| Formula | Space group | Theory | Valence-band spin-splitting energy [meV] |
|---|---|---|---|
| As2 Cs3 La1 O6 | P-3m1 | ML-r²SCAN + spin-orbit coupling | 0.00 |
| Ca2 Li3 O6 Ta1 | C2/m | ML-r²SCAN + spin-orbit coupling | 0.00 |
| PuC10O2N2H10Cl4 | P-1 | ML-r²SCAN + spin-orbit coupling | 0.00 |
| Ca3BCNH2 | Pnma | ML-r²SCAN + spin-orbit coupling | 0.00 |
| C6H16CdN2O11 | C2/c | ML-r²SCAN + spin-orbit coupling | 0.00 |
| Co2 La1 Sb2 Ta1 | Pm-3 | ML-r²SCAN + spin-orbit coupling | 1.82 |
| Cs1 I6 In2 W1 | R3 | ML-r²SCAN + spin-orbit coupling | 21.64 |
| Br16 Ce1 Se4 Ta6 | P4/mmm | ML-r²SCAN + spin-orbit coupling | 0.00 |
| Se8 Ti1 Zr3 | R-3m | ML-r²SCAN + spin-orbit coupling | 0.00 |
| Cs3RbLu2Ag2F12 | Fm-3m | ML-r²SCAN + spin-orbit coupling | 0.00 |
| C7H11BiN10O6 | I212121 | ML-r²SCAN + spin-orbit coupling | 0.70 |
| Ge14 Li15 N1 O2 | P-1 | ML-r²SCAN + spin-orbit coupling | 0.00 |
| C24H24I2Te2Si2 | P-1 | ML-r²SCAN + spin-orbit coupling | 0.00 |
| Li1 S2 Y1 | R-3 | ML-r²SCAN + spin-orbit coupling | 0.00 |
| Rb2Bi(BrO3)5 | P-3 | ML-r²SCAN + spin-orbit coupling | 0.00 |
| C8H14Cl4O5Sn2 | P-1 | ML-r²SCAN + spin-orbit coupling | 0.00 |
| Br4 Cl2 Mn1 Pb2 | C2/m | ML-r²SCAN + spin-orbit coupling | 0.00 |
| H7 N1 O2 Si9 | P21 | ML-r²SCAN + spin-orbit coupling | 0.02 |
| Cl1 In1 Li1 Se1 | P3m1 | ML-r²SCAN + spin-orbit coupling | 4.66 |
| Ga4 Sn1 Te7 | Pc | ML-r²SCAN + spin-orbit coupling | 30.57 |
| Ag1 Br3 Cl1 Rb1 | C2/c | ML-r²SCAN + spin-orbit coupling | 0.00 |
| K2 O7 Te2 | Imma | ML-r²SCAN + spin-orbit coupling | 0.00 |
| O21 P1 Sm9 V2 | P21/c | ML-r²SCAN + spin-orbit coupling | 0.00 |
| Y2H4C7O2 | Pn-3 | ML-r²SCAN + spin-orbit coupling | 0.00 |